# Properties predicted by machine learning for known or invented materials (not calculations)

| crystal | space group | case | theory | remark | result |
|---|---|---|---|---|---|
| Fm-3m ZrO2(111) on P42/nmc ZrO2(100) | - | - | ML-r2SCAN+rVV10 | this method failed a lab check | work of separation 2.32 J/m² |
| CuNi3S8 | #161 | - | ML-r2SCAN meta-GGA | - | plasma frequency 2.34 eV |
| TiSe2–1L MoSe2 interface | - | - | ML-r2SCAN+rVV10 with HSE06 band edges | this method failed a lab check | electron barrier 1.54 eV |
| Ta | Im-3m | dilute Cu solute | ML-r2SCAN meta-GGA | - | heat of solution from its element 0.69 eV |
| CoAl(110) on KTaO3(110) (cubic perovskite structure) | - | - | ML-r2SCAN+rVV10 | this method failed a lab check | work of separation 1.14 J/m² |
| Mg3Be4Co2Te8S | #8 | - | ML-G0W0 with spin-orbit coupling | - | estimated band gap 1.79 eV |
| InP/Ge0.25Si0.75 heterojunction, coherently strained to (001)-oriented GaAs | - | - | ML-HSE06 with spin–orbit coupling | this method failed a lab check | electron barrier from the first layer into the second -0.25 eV |
| Sr3GeI2 | #12 | (20-1) facet | ML-r2SCAN meta-GGA | - | ionization energy 3.05 eV |
| Tl7Li36Te22 | #225 | pair of Li_Tl and Tl_Li antisite defects, charge: 0 | ML-r2SCAN+rVV10 | - | energy to exchange two nearby atoms 0.47 eV |
| CdCN3H6I3 | #9 | - | ML-r2SCAN+rVV10 | without LO-TO splitting | highest zone-center phonon frequency 3688 cm-1 |
| SrZnPF | #129 | V_Zn defect | ML-r2SCAN with HSE06 band edges | further charges may be stable | transition level above valence band (0/-1) 0.08 eV |
| a-Sn26.7Te6.7O66.7 | - | - | ML-r2SCAN meta-GGA | a learned potential made the glass | static dielectric constant 15.2 |